Machine-learning estimates, not calculations

| Compound | Space group | Case | Theory | Remark | Result |
|---|---|---|---|---|---|
| diamond cubic elemental silicon | Fd-3m | Co–Au complex (Co_i–Au_Si) | ML-DFT-HSE06 | - | pair binding energy (energy released on pairing) for neutral pair from neutral constituents 1.45 eV |
| bixbyite yttrium sesquioxide | - | Sb–C complex (SbY–CY) | ML-estimated DFT-HSE06 | - | pair binding energy (energy released on pairing) for C_Y′′′ + Sb_Y^{×} -> (C_Y–Sb_Y)′′′ 1.71 eV |
| zinc-blende SiGe | F-43m | interstitial N next to interstitial O, an ordered alloy | ML-predicted DFT-HSE06 | - | pair binding energy (energy released on pairing) for N_i^{×} + O_i^{×} -> (N_i–O_i)^{×} 0.83 eV |
| corundum (aluminum(III) oxide) | - | F–Be complex (FO–BeAl) | estimated DFT-HSE06 | shallow levels aren't counted | transition level ε(2+/+) measured from the VBM 0.39 eV |
| low quartz (silicon(IV) oxide) | - | Na–Be complex (Na_i–Be_Si) | ML-DFT-HSE06 | - | pair binding energy (energy released on pairing) for neutral pair from neutral constituents 7.16 eV |
| monoclinic gallium sesquioxide | - | Zr–Nb complex (ZrGa–NbGa) | ML-DFT-HSE06 | shallow levels aren't counted | transition level ε(3+/2+) measured from the VBM 2.46 eV |
| wurtzite ZnO | P63mc | Ca on Zn's site next to interstitial Mn | ML-estimated DFT-HSE06 | - | pair binding energy (energy released on pairing) for neutral pair from neutral constituents 0.14 eV |
| 4H-carborundum | - | vacancy–Sb complex (VC–SbC) | ML-predicted DFT-HSE06 | shallow levels aren't counted | transition level ε(3+/+) measured from the VBM 1.07 eV |
| monoclinic hafnium(IV) oxide | P21/c | O–P complex (O_i–P_Hf) | ML-DFT-HSE06 | shallow levels aren't counted | transition level ε(3+/2+) measured from the VBM 0.71 eV |
| A-type lanthanum sesquioxide | - | K–Ca complex (K_i–Ca_La) | ML-predicted DFT-HSE06 | shallow levels aren't counted | transition level ε(+/0) measured from the VBM 0.58 eV |
| h-boron nitride | - | Cu–Cl complex (Cu_i–Cl_N) | estimated DFT-HSE06 | - | pair binding energy (energy released on pairing) for Cl_N^{×} + Cu_i^{×} -> (Cl_N–Cu_i)^{×} 2.34 eV |
| alpha-tin(II) oxide | - | Li–In complex (Li_i–In_Sn) | surrogate DFT-HSE06 | - | pair binding energy (energy released on pairing) for In_Sn′ + Li_i^{•} -> (In_Sn–Li_i)^{×} 0.3 eV |
| CoSi2 (cobalt disilicide) | Fm-3m | V_Si-mediated Pd_Si diffusion, fluorite-type | ML-DFT-r2SCAN | - | migration barrier 1.76 eV |
| ZB gallium monoarsenide | - | I–Al complex (IAs–AlGa) | estimated DFT-HSE06 | - | pair binding energy (energy released on pairing) for Al_Ga^{×} + I_As^{••} -> (Al_Ga–I_As)^{••} 0.03 eV |
| 2H-tungsten(IV) sulfide | P63/mmc | P–Be complex (PW–BeW) | ML-estimated DFT-HSE06 | - | pair binding energy (energy released on pairing) for neutral pair from neutral constituents 0.5 eV |
| bixbyite diindium trioxide | Ia-3 | O–Y complex (O_i–Y_In) | surrogate DFT-HSE06 | - | pair binding energy (energy released on pairing) for Y_In^{×} + O_i′′ -> (Y_In–O_i)′′ 0.54 eV |
| ordered Hf0.5Zr0.5O2 | Pc | Y–Be complex (YZr–BeZr), alloy with ordered site occupancy | surrogate DFT-HSE06 | - | pair binding energy (energy released on pairing) for neutral pair from neutral constituents 1.4 eV |
| Sc2O3 | Ia-3 | I migration by the interstitial mechanism, bixbyite, charge +3 | ML-estimated DFT-r2SCAN | - | migration barrier 1.97 eV |
| hafnon (hafnium(IV) silicate) | - | F–N complex (F_i–N_O) | ML-estimated DFT-HSE06 | - | pair binding energy (energy released on pairing) for N_O^{•••••} + F_i^{×} -> (N_O–F_i)^{•••••} 2.59 eV |
| cubic gallium(III) antimonide | - | N–Li complex (NSb–LiGa) | ML-predicted DFT-HSE06 | - | pair binding energy (energy released on pairing) for Li_Ga′′ + N_Sb^{×} -> (Li_Ga–N_Sb)′′ 0.71 eV |
| diamond (carbon) | - | O–K complex (O_i–K_i) | estimated DFT-HSE06 | shallow levels aren't counted | transition level ε(+/-) measured from the VBM 2.96 eV |
| GeO2 | P3121 | Mo migration by the interstitial mechanism, α-quartz, charge +2 | estimated DFT-r2SCAN | - | migration barrier 1 eV |
| beta-trisilicon tetranitride | - | Li–Ge complex (LiSi–GeSi) | estimated DFT-HSE06 | - | pair binding energy (energy released on pairing) for Ge_Si^{×} + Li_Si′ -> (Ge_Si–Li_Si)′ 0.19 eV |
| rhombohedral lanthanum aluminium oxide | - | Y–La complex (YLa–LaO) | surrogate DFT-HSE06 | - | pair binding energy (energy released on pairing) for EF at midgap 0.53 eV |